Surrogate-model predictions

RbLuSe2(0001) on a SrF2(111) substrate; ML-estimated r2SCAN+rVV10; work of separation: 0.18 J/m²
Ra(110) on a Hf(10-10) substrate; ML-estimated r2SCAN+rVV10; work of separation: 1.51 J/m²
Co2Si(101) on a ZrN(100) substrate; ML-estimated r2SCAN+rVV10; work of separation: 3.48 J/m²
TbMg(111) on a NdCd(111) substrate; ML-estimated r2SCAN+rVV10; work of separation: 2.37 J/m²
Fm-3m Cu(111) on P41212 SiO2(001); ML-estimated r2SCAN+rVV10 (remark: this method failed a lab check: work of separation); work of separation: 1.47 J/m²
ThSe(100) on a Cu2S(101) substrate; ML-estimated r2SCAN+rVV10 (remark: this method failed a lab check: work of separation); work of separation: 1.03 J/m²
Fm-3m Cu(111) on I4/mcm Hf2Ge(211); ML-estimated r2SCAN+rVV10; work of separation: 3.3 J/m²
ScAs(100) on a CrO2(101) substrate; ML-estimated r2SCAN+rVV10; work of separation: 1.89 J/m²
CuInTe2(001) on a NbRuSb(100) substrate; ML-estimated r2SCAN+rVV10; work of separation: 1.78 J/m²
Pnma Co2Si(100) on Cmcm BaPd(010); ML-estimated r2SCAN+rVV10; work of separation: 1.92 J/m²
P6/mmm SrPd5(10-10) on P-62m Pd2Si(10-10); ML-estimated r2SCAN+rVV10; work of separation: 3.4 J/m²
Ga(100) on a MgB2(10-11) substrate; ML-estimated r2SCAN+rVV10; work of separation: 1.8 J/m²
Ti3O(10-10) on a HfH2(112) substrate; ML-estimated r2SCAN+rVV10; work of separation: 2.98 J/m²
CaMg2Sb2(10-11) on a PbCl2(100) substrate; ML-estimated r2SCAN+rVV10; work of separation: 0.35 J/m²
PaN(100) on a BaTe(100) substrate; ML-estimated r2SCAN+rVV10 (remark: this method failed a lab check: work of separation); work of separation: 0.79 J/m²
Fm-3m TiN(100) on Fm-3m LiI(100); ML-estimated r2SCAN+rVV10 (remark: this method failed a lab check: work of separation); work of separation: 0.46 J/m²
Sn(100) on a ScAlN2(100) [wurtzite (11-20)] substrate; ML-estimated r2SCAN+rVV10 (remark: this method failed a lab check: work of separation); work of separation: 1.23 J/m²
Cmcm SrSn(010) on I-42d ZnSiAs2(110); ML-estimated r2SCAN+rVV10 (remark: this method failed a lab check: work of separation); work of separation: 0.9 J/m²
HoTl(110) on a Li(100) substrate; ML-estimated r2SCAN+rVV10; work of separation: 1.48 J/m²
TmMg(100) on a HfSi(210) substrate; ML-estimated r2SCAN+rVV10; work of separation: 2.65 J/m²
MoP(10-11) on a WSe2(0001) substrate; ML-estimated r2SCAN+rVV10 (remark: this method failed a lab check: work of separation); work of separation: 0.84 J/m²
film of AgMg(110) on LaOBr(001); ML-estimated r2SCAN+rVV10 (remark: this method failed a lab check: a work of adhesion's change between two substrates); work of separation: 0.24 J/m²
LiPb(01-12) on a NaBr(110) substrate; ML-estimated r2SCAN+rVV10 (remark: this method failed a lab check: work of separation); work of separation: 0.41 J/m²
YSi(010) on an AlB2-type YSi2(10-11) substrate; ML-estimated r2SCAN+rVV10; work of separation: 1.82 J/m²
NiSi(001) on a Mo2N(101) substrate; ML-estimated r2SCAN+rVV10; work of separation: 4.48 J/m²
Cu2MgSiSe4(010) on a MgGeN2(100) substrate; ML-estimated r2SCAN+rVV10; work of separation: 0.92 J/m²
Fm-3m MgO(100) on R-3m TlBiS2(0001); ML-estimated r2SCAN+rVV10; work of separation: 0.22 J/m²
Re(0001) on a CdAs2(110) substrate; ML-estimated r2SCAN+rVV10 (remark: this method failed a lab check: work of separation); work of separation: 2.51 J/m²
MoP(10-10) on a PdCu3(110) substrate; ML-estimated r2SCAN+rVV10; work of separation: 2.96 J/m²
LiZnN(100) on a BaS3(001) substrate; ML-estimated r2SCAN+rVV10; work of separation: 1.04 J/m²
NaBr(100) on an Al4CO4(010) substrate; ML-estimated r2SCAN+rVV10; work of separation: 0.5 J/m²
Au(111) on Ti2N(111) (anti-rutile structure); ML-estimated r2SCAN+rVV10 (remark: this method has passed no lab check, and failed one on pairs that react); work of separation: 2.59 J/m²